Neural-network predictions for possibly hypothetical materials:

We ran ML-DFT (r2SCAN) on LaScGe4 [Cmcm] and found that its cohesive energy with spin-orbit coupling is 4.44 eV/atom. When CrRhTe [Cmcm, no. 63] is calculated with ML-r2SCAN+rVV10, the cohesive energy with spin-orbit coupling is 4.16 eV/atom. We ran ML-r2SCAN+rVV10 on YHfSc2Fe4Sb4 [P-1] and found that its cohesive energy with spin-orbit coupling is 4.64 eV/atom. We ran ML-DFT (r2SCAN) on Zn2GaCo2CuPd6 [P4/mmm, no. 123] and found that its cohesive energy with spin-orbit coupling is 3.96 eV/atom. When Mg5Al15H4Ir12Rh4 [Pmmm, no. 47] is calculated with ML-DFT (r2SCAN), the cohesive energy with spin-orbit coupling is 5.08 eV/atom. We ran ML-DFT (r2SCAN) on Ca2TiSe3Ge4 [P-4m2] and found that its cohesive energy with spin-orbit coupling is 4.01 eV/atom. We ran ML-r2SCAN+rVV10 on BaZrPoPdCl8 [Pc, no. 7] and found that its cohesive energy with spin-orbit coupling is 3.86 eV/atom. When V5AlSb2 [I4/mcm, no. 140] is calculated with ML-DFT (r2SCAN), the cohesive energy with spin-orbit coupling is 4.22 eV/atom. When Al3Zn3Ir2Pd3Ru [P1, no. 1] is calculated with ML-DFT (r2SCAN), the cohesive energy with spin-orbit coupling is 4.49 eV/atom. When Ge12H9Br2IN2Zn [P-1, no. 2] is calculated with ML-r2SCAN+rVV10, the cohesive energy with spin-orbit coupling is 3.24 eV/atom. We ran ML-DFT (r2SCAN) on SrBaOsO6 [P312] and found that its cohesive energy with spin-orbit coupling is 5.21 eV/atom. We ran ML-DFT (r2SCAN) on Ta8MnAl4Ni2Rh [P-6] and found that its cohesive energy with spin-orbit coupling is 6.09 eV/atom. When TlTaOBr2F2 [C2, no. 5] is calculated with ML-r2SCAN+rVV10, the cohesive energy with spin-orbit coupling is 4.69 eV/atom. We ran ML-DFT (r2SCAN) on FeRu6Ga [P4/mmm, no. 123] and found that its cohesive energy with spin-orbit coupling is 5.38 eV/atom. We ran ML-DFT (r2SCAN) on K2B12H12 [Fm-3, no. 202] and found that its cohesive energy with spin-orbit coupling is 4.36 eV/atom. When In2Pd3Si [R-3m, no. 166] is calculated with ML-DFT (r2SCAN), the cohesive energy with spin-orbit coupling is 4.12 eV/atom. When KCuHfAuSe2 [P21/m, no. 11] is calculated with ML-r2SCAN+rVV10, the cohesive energy with spin-orbit coupling is 4.34 eV/atom. When Ba2TaSe2S2 [I4/mmm] is calculated with ML-r2SCAN+rVV10, the cohesive energy with spin-orbit coupling is 5.29 eV/atom. When Ho8ZrTi3Ge4O4 [Cm, no. 8] is calculated with ML-DFT (r2SCAN), the cohesive energy with spin-orbit coupling is 5.68 eV/atom. When C15H10CsNO4 [P21] is calculated with ML-r2SCAN+rVV10, the cohesive energy with spin-orbit coupling is 5.32 eV/atom. When Ga12Ag4Pt3Au [Cmcm, no. 63] is calculated with ML-DFT (r2SCAN), the cohesive energy with spin-orbit coupling is 3.46 eV/atom. When Ca2HgSn [Fm-3m, no. 225] is calculated with ML-DFT (r2SCAN), the cohesive energy with spin-orbit coupling is 2.65 eV/atom. When Nb2CTeS [P3m1] is calculated with ML-r2SCAN+rVV10, the cohesive energy with spin-orbit coupling is 6.16 eV/atom. We ran ML-DFT (r2SCAN) on CuSnCr [F-43m, no. 216] and found that its cohesive energy with spin-orbit coupling is 3.38 eV/atom.